Estimated by a model fitted to DFT

| Formula | Method | Remark | Work of separation [J/m²] |
|---|---|---|---|
| Ti3Al(0001)/Rb2Te(111) interface | ML-r²SCAN+rVV10 | this method failed a lab check: work of separation | 0.96 |
| Sr2Nb2O7(010)/TlBr(110) interface | ML-r²SCAN+rVV10 | - | 0.68 |
| Rb2HgO2(001)/ScF3(100) interface | ML-r²SCAN+rVV10 | - | 0.27 |
| CoPt(001)/Na3As(0001) interface | ML-r²SCAN+rVV10 | this method failed a lab check: work of separation | 1.93 |
| Re(0001)–TiSi2(010) (C54 type) interface | ML-r²SCAN+rVV10 | this method has passed no lab check, and failed one on pairs that react | 4.03 |
| Ni5Ge3(110)/Y3Ge4(001) interface | ML-r²SCAN+rVV10 | - | 2.55 |
| CoAsS(010)/BiOCl(001) interface | ML-r²SCAN+rVV10 | - | 0.64 |
| F-43m BAs(111)B on I41/amd ScPO4(100) | ML-r²SCAN+rVV10 | - | 1.1 |
| Fm-3m Cs2PtCl6(110) on Fm-3m ZrO2(110) | ML-r²SCAN+rVV10 | - | 0.43 |
| Ni3Ge(110)/Sr2PdO3(001) interface | ML-r²SCAN+rVV10 | this method failed a lab check: work of separation | 1.88 |
| Pm-3m NbO(100) on I4/mcm CsN3(112) | ML-r²SCAN+rVV10 | this method failed a lab check: work of separation | 1.18 |
| Nb3Ge(111)/TaSi2(0001) interface | ML-r²SCAN+rVV10 | - | 3.91 |
| CoAl(110)–MnP-structured NiGe(210) interface | ML-r²SCAN+rVV10 | this method has passed no lab check, and failed one on pairs that react | 2.79 |
| F-43m AlSb(111)B on Fm-3m PbSe(111) | ML-r²SCAN+rVV10 | - | 1.08 |
| I4/m Ti5Se4(100) on Fd-3m Ge(111) | ML-r²SCAN+rVV10 | this method failed a lab check: work of separation | 1.03 |
| TaTe2(20-1)/Ba2PbO4(112) interface | ML-r²SCAN+rVV10 | this method failed a lab check: work of separation | 0.41 |